triclinic C12S10LaCl3N2 (#2) by ML-r²SCAN+rVV10 → average electron effective mass 5.7 m_0
Cs3Mn2US6 (C2/m) by ML-r²SCAN+rVV10 → average electron effective mass 8.3 m_0
cubic Fr2NpCl6 (#225) by ML-r²SCAN+rVV10 → average electron effective mass 11.8 m_0
orthorhombic C14H13Br3OS (#42) by ML-r²SCAN+rVV10 → average electron effective mass 4.7 m_0
C9H7NO4Zn (C2/c) by ML-r²SCAN+rVV10 → average electron effective mass 6.7 m_0
monoclinic C10H6Br4Cl2CuN2 (#15) by ML-r²SCAN+rVV10 → average electron effective mass 20.4 m_0
monoclinic Li4PbCrO6 (#5) by ML-DFT (r2SCAN) → average electron effective mass 13.2 m_0
tetragonal Mg3SeS3O2 (#81) by ML-r²SCAN+rVV10 → average electron effective mass 0.62 m_0
tetragonal Sr5Hf4S13 (#139) by ML-r²SCAN+rVV10 → average electron effective mass 0.31 m_0
orthorhombic ZnAlSbTe (#24) by ML-r²SCAN+rVV10 → average electron effective mass 0.206 m_0
orthorhombic ordered LiNdZr1.5Ti0.5O6 (#43) by ML-DFT (r2SCAN) → average electron effective mass 3.9 m_0
triclinic RbGe3TeSe3 (#2) by ML-r²SCAN+rVV10 → average electron effective mass 0.59 m_0
triclinic Sc4Mn4Cr11O28 (#2) by ML-r²SCAN+U → average electron effective mass 8.9 m_0
rhombohedral NaY2PaO6 (#146) by ML-r²SCAN+rVV10 → average electron effective mass 37 m_0
hexagonal Lu2CuFeO5 (#187) by ML-r²SCAN+U → average electron effective mass 9.7 m_0
TiCr8Sn3Se5S15 (P21) by ML-r²SCAN+rVV10 → average electron effective mass 1.30 m_0
C18H16Sc4As (C2/c) by ML-r²SCAN+rVV10 → average electron effective mass 3.5 m_0
NiSc2O4 (P21/c) by ML-DFT (r2SCAN) → average electron effective mass 5.7 m_0
triclinic Rb3MgUTlCrBr12 (#1) by ML-r²SCAN+U → average electron effective mass 11.2 m_0
hexagonal SrSn6PbO8 (#190) by ML-HSE06 with spin-orbit coupling where it matters, over all directions → average electron effective mass 0.54 m_0
triclinic ordered Mg1.2Zn0.8GaN2Cl (#2) by ML-DFT (r2SCAN) → average electron effective mass 0.30 m_0
monoclinic SrLaAgHgO4 (#10) by ML-DFT (r2SCAN) → average electron effective mass 1.04 m_0
tetragonal PrGdH30C28O2 (#113) by ML-r²SCAN+rVV10 → average electron effective mass 9.1 m_0
monoclinic CaMg3V4O12 (#12) by ML-hybrid DFT (HSE06) → average electron effective mass 2.17 m_0
PbSi2O5 (P-421m) by ML-r²SCAN+U → average electron effective mass 0.81 m_0
orthorhombic AuIn3Te5 (#21) by ML-r²SCAN+rVV10 → average electron effective mass 0.104 m_0
cubic Al2TlH6O2F9 (#205) by ML-DFT (r2SCAN) → average electron effective mass 1.13 m_0
trigonal Nb3TeBr4Cl3 (#156) by ML-r²SCAN+rVV10 → average electron effective mass 3.3 m_0
Cu6Sr3Sn3Se4S8 (Cm) by ML-DFT (r2SCAN) → average electron effective mass 0.193 m_0
monoclinic KCSeO3F3·H2O (#14) by ML-r²SCAN+rVV10 → average electron effective mass 2.63 m_0
monoclinic Tl2Te3 (#9) by ML-r²SCAN+rVV10 → average electron effective mass 0.268 m_0
orthorhombic Ba2HgP2 (#36) by ML-r²SCAN+rVV10 → average electron effective mass 0.203 m_0